Properties predicted by machine learning for materials that may not exist (not simulated directly).

* bilayer LuPS4: ML-r²SCAN+rVV10 (remark: this method failed a lab check) W<sub>sep</sub> 0.228 J m⁻²
* RhSiTe<sub>4</sub> (2L): ML-r²SCAN+rVV10 (remark: this method failed a lab check) W<sub>sep</sub> 0.448 J m⁻²
* CrOI (2L): ML-r²SCAN+rVV10 (remark: this method failed a lab check) W<sub>sep</sub> 0.265 J m⁻²
* LiInBr<sub>4</sub>O<sub>12</sub> (2L): ML-r²SCAN+rVV10 (remark: this method failed a lab check) W<sub>sep</sub> 0.510 J m⁻²
* LiBr(H<sub>2</sub>O)<sub>2</sub> (2L): ML-r²SCAN+rVV10 (remark: this method failed a lab check) W<sub>sep</sub> 0.393 J m⁻²
* SbAsO<sub>4</sub> (2L): ML-r²SCAN+rVV10 (remark: this method failed a lab check) W<sub>sep</sub> 0.436 J m⁻²
* KC<sub>3</sub>H<sub>3</sub>O<sub>3</sub> (2L): ML-r²SCAN+rVV10 (remark: this method failed a lab check) W<sub>sep</sub> 0.223 J m⁻²
* Sb<sub>2</sub>PdS<sub>6</sub> (2L): ML-r²SCAN+rVV10 (remark: this method failed a lab check) W<sub>sep</sub> 0.293 J m⁻²
* CdMn<sub>2</sub>O<sub>2</sub>Cl<sub>2</sub> (2L): ML-r²SCAN+rVV10 (remark: this method failed a lab check) W<sub>sep</sub> 0.298 J m⁻²
* MgAl<sub>2</sub>Se<sub>4</sub> (2L): ML-r²SCAN+rVV10 (remark: this method failed a lab check) W<sub>sep</sub> 0.234 J m⁻²
* FeSeBr (2L): ML-r²SCAN+rVV10 (remark: this method failed a lab check) W<sub>sep</sub> 0.250 J m⁻²
* bilayer Ta2Se2O7F2: ML-r²SCAN+rVV10 (remark: this method failed a lab check) W<sub>sep</sub> 0.458 J m⁻²